1. Zr2VSb (Ama2): ML-r²SCAN shear modulus μ 52 GPa
2. ordered Mg₀.₅Cd₀.₅Sb (P2₁/c): ML-r²SCAN bulk elastic modulus 42.1 GPa